Estimates for ideal, clean interfaces

crystal	method	remark	ideal work of separation (W$_{sep}$) [J/m2]
NaCl (100) on AgLaOS (001)	ML-estimated r2SCAN+rVV10	-	0.7
P6/mmm SrAg5(10-10) on Im-3m Ta(100)	ML-estimated r2SCAN+rVV10	-	2.9
FePt (100) on Ge (100)	ML-estimated r2SCAN+rVV10	this method failed a lab check: work of separation	2.7
Sc$_2$C (0001) on Bi$_2$O$_2$Te (112)	ML-estimated r2SCAN+rVV10	this method failed a lab check: work of separation	4.1
Fd-3m ZrW2(110) on C2/c Ta6S(10-1)	ML-estimated r2SCAN+rVV10	-	5.5
Nb$_5$Si$_3$ (101) on Ni$_3$C (11$\bar{2}$3)	ML-estimated r2SCAN+rVV10	-	4.3
ZrN (100) on Er (10$\bar{1}$1)	ML-estimated r2SCAN+rVV10	-	2.4
Pd (111) on Nb$_3$Al$_2$C (110)	ML-estimated r2SCAN+rVV10	-	4.6